Surrogate-model predictions for materials that may not exist (not first-principles results):

interface between largely disordered AlMg and a-HfO2, with 7 interfacial O atoms per nm² by ML-r²SCAN (remark: a learned potential made the glass) -> rigid work of separation 3.64 J/m^2
Li2SrSn2 (P4/nmm, #129) by ML-r2SCAN+rVV10 -> modulus of rigidity 21.3 GPa